Machine-learning estimates, not calculations

formula & symmetry & system & functional & remark & result \\
\hline
zinc-blende GaP & F-43m & Sn on Ga's site next to interstitial C & surrogate HSE06 & shallow levels aren't counted & E_c − ε(+/0) 1.2 eV \\
m-O2Zr & - & calcium–silicon defect pair (Ca_Zr–Si_O) & ML-HSE06 & shallow levels aren't counted & E_c − ε(2−/3−) 1.37 eV \\
monoclinic HfO2 & P21/c & magnesium–oxygen defect pair (Mg_Hf–O_i) & ML-predicted HSE06 & shallow levels aren't counted & E_c − ε(2−/4−) 2.65 eV \\
diamond-cubic Ge & Fd-3m & C on Ge's site next to W on Ge's site & ML-estimated HSE06 & shallow levels aren't counted & E_c − ε(+/0) 0.41 eV \\
AlN & - & vacancy–beryllium defect pair (V_N–Be_i) & surrogate HSE06 & shallow levels aren't counted & E_c − ε(0/−) 0.71 eV \\
4H-SiC & P63mc & Be on C's site next to In on C's site & ML-estimated HSE06 & shallow levels aren't counted & E_c − ε(+/0) 1.9 eV \\
GaSb & - & vacancy–nickel defect pair (V_Ga–Ni_i) & ML-HSE06 & shallow levels aren't counted & E_c − ε(2−/3−) 0.25 eV \\
cubic diamond (C) & - & gallium–vacancy pair (Ga_C–V_C) & ML-estimated HSE06 & shallow levels aren't counted & E_c − ε(2−/3−) 1.04 eV \\
α-quartz O2Si & P3221 & aluminum–nitrogen defect pair (Al_Si–N_O) & estimated HSE06 & shallow levels aren't counted & E_c − ε(+/0) 6.08 eV \\
bixbyite In2O3 & Ia-3 & S on O's site next to a vacancy of In & surrogate HSE06 & shallow levels aren't counted & E_c − ε(+/−) 0.2 eV \\
molybdenite (MoS2) & P63/mmc & silicon–vacancy defect pair (Si_Mo–V_Mo) & ML-estimated HSE06 & shallow levels aren't counted & E_c − ε(0/−) 1.23 eV \\
Si & - & strontium–carbon defect pair (Sr_Si–C_i) & estimated HSE06 & shallow levels aren't counted & E_c − ε(2+/+) 1.09 eV \\
c-BN & - & carbon–tantalum defect pair (C_B–Ta_B) & estimated HSE06 & shallow levels aren't counted & E_c − ε(+/0) 1.58 eV \\
beta-N4Si3 & - & lithium–scandium defect pair (Li_Si–Sc_Si) & ML-estimated HSE06 & shallow levels aren't counted & E_c − ε(+/0) 5.39 eV \\
InP & - & cadmium–cobalt defect pair (Cd_In–Co_i) & estimated HSE06 & shallow levels aren't counted & E_c − ε(+/0) 0.74 eV \\
N2OSi2 & Cmc21 & gallium–lithium defect pair (Ga_O–Li_Si) & ML-estimated HSE06 & shallow levels aren't counted & E_c − ε(2+/+) 4.85 eV \\
OZn & - & carbon–lithium defect pair (C_O–Li_Zn) & ML-predicted HSE06 & shallow levels aren't counted & E_c − ε(0/−) 0.67 eV \\
alpha-OSn & - & iron–silicon defect pair (Fe_Sn–Si_O) & surrogate HSE06 & shallow levels aren't counted & E_c − ε(+/0) 0.15 eV \\
bixbyite O3Sc2 & - & yttrium–vacancy defect pair (Y_Sc–V_O) & ML-predicted HSE06 & shallow levels aren't counted & E_c − ε(0/−) 0.37 eV \\
ceria (CeO2) & Fm-3m & As on O's site next to Zn on Ce's site & estimated HSE06 & shallow levels aren't counted & E_c − ε(2−/3−) 1.02 eV \\
α-quartz GeO2 & - & carbon–fluorine defect pair (C_O–F_i) & estimated HSE06 & shallow levels aren't counted & E_c − ε(4+/3+) 5.05 eV \\
cubic O3Y2 & - & carbon–hydrogen defect pair (C_i–H_i) & ML-HSE06 & shallow levels aren't counted & E_c − ε(3+/+) 3.23 eV \\
alpha-Al2O3 & R-3c & In on Al's site next to P on Al's site & surrogate HSE06 & shallow levels aren't counted & E_c − ε(2−/4−) 0.8 eV \\
GaN & - & tin–nickel defect pair (Sn_Ga–Ni_i) & surrogate HSE06 & shallow levels aren't counted & E_c − ε(2+/+) 1.99 eV \\